Estimates, from a fitted model

For each compound: ML-estimated fundamental band gap [eV]; ML-estimated Debye temperature θ_D [K]; ML-estimated optical dielectric constant; ML-estimated bulk modulus [GPa]
MnTlCl3, 4.44 190 3.8 30
TlPrO2, 2.59 230 5.5 71
Sr0.02Ba0.98Ag2SiS4, 2.38 220 5.5 50
Gd0.2Sm1.8Ti2Te2O5, 0.63 280 7.5 68
ScAg(WO4)2, 3.26 330 4.9 130
Cs8SiTe6, 2.39 98 4.1 12
H2Se3O10, 4.61 260 2.9 21
Sr2Ni0.91Zn0.09TeO6, 3.88 390 3.8 140